# Output of a DFT surrogate for materials that may not exist (not first-principles results)

junction between SrSnO3 and SrTi0.25Ge0.75O3 on AgNbO3(001) by an ML model of a dielectric-dependent hybrid+SOC (remark: this method failed a lab check) -> electron barrier from the first layer into the second 0.31 eV